Output of a DFT surrogate for materials that may not exist.

Formula  Symmetry  Theory  Modulus of elasticity in shear [GPa]
FePd23Sb12Te12  R3  ML-r2SCAN  29
BaSb2V2  Pm  ML-r2SCAN  26
Ra4RhSe  C2/m  ML-r²SCAN+rVV10  6
MnMoRuTi3  I4/mmm  ML-r2SCAN  63
Mg8TeSe4S3  P3m1  ML-r2SCAN  19
CrF6Ni2Rh  P2_1  ML-r²SCAN+U  27
BrC2Sc2W  P-6m2  ML-r2SCAN  83
AlCo2Dy6  Immm  ML-r2SCAN  30
AlSb2Ti5  P-4m2  ML-PBEsol  58
Ca3GeIrN4  P6_3/m  ML-r2SCAN  52
ordered Hg0.5Zn0.5SiAs1.5P0.5  P1  ML-r2SCAN  44
O7SnTaV  P2_13  ML-r2SCAN  41
Gd3AlCrS7  P1  ML-r2SCAN  34
Ca9Co4O24Y3  P1  ML-r²SCAN+U  54
CCr2NRh2V8  Pm-3m  ML-r2SCAN  125
As10H8BrN3O2  P-1  ML-r²SCAN+rVV10  6